Machine-learning estimates, not calculations

formula & functional & remark & work of separation W_sep [J/m²] \\
\hline
Nb (110)/B-ended HfB₂ (0001) & surrogate r2SCAN+rVV10 & this method has passed no lab check, and failed one on pairs that react & 6.88 \\
Ag₂F (101̄0) (P3̄m1)/Co₂MnGa (110) (Fm3̄m) junction & surrogate r2SCAN+rVV10 & - & 2.1 \\
P6/mmm ZrB2(0001) on F-43m CdTe(111)B & surrogate r2SCAN+rVV10 & this method failed a lab check: work of separation & 2.54 \\
Pnma Ni2Si(100) on P63/mmc Zr3Al3C5(0001) & surrogate r2SCAN+rVV10 & - & 3.32 \\